ML-r2SCAN meta-GGA predicts that orthorhombic In₂Ga₁₀Co₂Ge₃Ir₃ (Cmcm, orthorhombic) has a small-sphere absorption in water over the 700–1350 nm range of 4.45 μm²/μm³. ML-r2SCAN meta-GGA predicts that Ta2HfRh3Ge3 (Amm2) has a small-sphere absorption in water over the 700–1350 nm range of 4.28 μm²/μm³. ML-r2SCAN meta-GGA predicts that tetragonal Sr₂AgCu₃Zn₄ (P4̄m2, tetragonal) has a small-sphere absorption in water over the 700–1350 nm range of 3.20 μm²/μm³. ML-r2SCAN meta-GGA gives Ti3MnB8 (P6/mmm) a small-sphere absorption in water over the 700–1350 nm range of 4.71 μm²/μm³. ML-r2SCAN meta-GGA predicts that tetragonal TaNb₂Sn (I4̄, tetragonal) has a small-sphere absorption in water over the 700–1350 nm range of 4.16 μm²/μm³. ML-r2SCAN meta-GGA gives Mg8Zn2Ge (C2/m) a small-sphere absorption in water over the 700–1350 nm range of 2.82 μm²/μm³. ML-r2SCAN meta-GGA gives hexagonal Ta₄ZnC₂As (P6̄m2, hexagonal) a small-sphere absorption in water over the 700–1350 nm range of 4.48 μm²/μm³. ML-r2SCAN meta-GGA gives monoclinic Ag₅TeF₂ (Cm, monoclinic) a small-sphere absorption in water over the 700–1350 nm range of 8.54 μm²/μm³. ML-r2SCAN meta-GGA predicts that monoclinic SrLa₈Ru₂ (P2₁/m, monoclinic) has a small-sphere absorption in water over the 700–1350 nm range of 5.30 μm²/μm³. ML-r2SCAN meta-GGA gives hexagonal Ca₂YSc₁₈Zn₁₅ (P6₃mc, hexagonal) a small-sphere absorption in water over the 700–1350 nm range of 5.92 μm²/μm³. ML-r2SCAN meta-GGA gives orthorhombic Mg₆ZrSc₃Pt₆ (Cmmm, orthorhombic) a small-sphere absorption in water over the 700–1350 nm range of 4.46 μm²/μm³. ML-r2SCAN meta-GGA gives tetragonal Al₃V₃Cr₂Ni₄ (P4/mmm, tetragonal) a small-sphere absorption in water over the 700–1350 nm range of 4.42 μm²/μm³. ML-r2SCAN meta-GGA gives tetragonal InAg₂Zn₄ (P4₂/mnm, tetragonal) a small-sphere absorption in water over the 700–1350 nm range of 2.01 μm²/μm³. ML-r2SCAN meta-GGA predicts that triclinic Ca₁₀SnSb₂Pd₅ (P1̄, triclinic) has a small-sphere absorption in water over the 700–1350 nm range of 6.47 μm²/μm³. ML-r2SCAN meta-GGA predicts that Zr5Cu4Al (P4/mmm) has a small-sphere absorption in water over the 700–1350 nm range of 5.34 μm²/μm³. ML-r2SCAN meta-GGA predicts that Sc2Al4ZnGe (P4/mmm) has a small-sphere absorption in water over the 700–1350 nm range of 4.43 μm²/μm³.